K₃TaO₄ (space group Pmmn) by ML-DFT-HSE06 => predicted band gap 5.16 eV
Be₂Fe deposited on β-Ga₂O₃ (-201) by ML-DFT-r2SCAN => interface energy -2.22 J/m²
Ti₂PtO₆ (space group P-31m) by ML-DFT-PBEsol => formation energy -2.20 eV per atom
a-SiBOxNy (Si:B = 85:15, O:N = 51:49) by ML-r2SCAN+rVV10 (remark: a learned potential made the glass) => Young's modulus 144 GPa
Na6Cu3Sb3Se4S8 (space group I4mm) by ML-r2SCAN+rVV10 => formation energy -0.69 eV per atom
crystalline Zr₃TiN₄/a-HfO₂ by ML-DFT-r2SCAN (remark: a learned potential made the glass; this method failed a lab check) => effective work function 3.45 eV
HfSiS contact to 1L-MoTe₂ by ML-r2SCAN+rVV10 => unrelaxed work of separation 0.32 J/m²
MoCr₂Ga (space group P2) by ML-DFT-r2SCAN => formation energy 0.01 eV per atom
K2CaZnF6 (space group P4/mmm) by ML-DFT-r2SCAN => hole mass 1.43 m_e
CuInGa₄Se₈ (space group P-42m) by ML-r2SCAN and r2SCAN+rVV10 => electronic permittivity 7.83
Nb₂Cr₄Ni₂PdO₂₁ (space group P-1) by ML-DFT-HSE06 => predicted band gap 2.72 eV
In₅Ni₂Te₃P₁₁ (space group F-43m) by ML-DFT-r2SCAN => predicted band gap 0.00 eV
Pnma YF3(010) on R-3m KLaO2(0001) by ML-r2SCAN+rVV10 with HSE06 band edges => valence offset (film less substrate) -7.11 eV
iridium (111) on sodium chloride (110) (rock salt type) by ML-r2SCAN+rVV10 with HSE06 band edges => electron barrier 3.23 eV
a-B₀.₈₃Ti₀.₁₇O₁.₅₈₅ by ML-r2SCAN+rVV10 (remark: a learned potential made the glass) => Young's modulus 40.0 GPa
NaMg₅CdInO₈ (space group Immm) by ML-DFT-r2SCAN => hole mass 1.26 m_e
RhPb2 on CdTe(001) by ML-DFT-r2SCAN => interface energy 0.39 J/m²
amorphous Lu57Hf43 oxynitride with 27% N by ML-r2SCAN+rVV10 (remark: a learned potential made the glass) => density 9.64 g/cm³
K2CoRhO4 (space group Pc) by ML-HSE06, on the structure from r2SCAN => electronic permittivity 4.23
P63mc BeO(10-10) on R-3c Al2O3(01-12), fit 2 by ML-r2SCAN+rVV10 (remark: this method failed a lab check) => work of separation 1.38 J/m²
amorphous Si59B35Al6 oxide by ML-DFT-r2SCAN (remark: a learned potential made the glass) => static dielectric constant 3.75
C₉H₁₀N₂OS (space group P2₁) by ML-r2SCAN+rVV10 (remark: without LO-TO splitting) => highest zone-center phonon 3262 cm⁻¹
ScPt₂In₂ (space group P-3m1) by ML-DFT-r2SCAN => shear modulus 52 GPa
Sr₂NbGa₃Re (space group P-6m2), (10-13) slab by ML-DFT-r2SCAN => surface energy 0.93 J/m²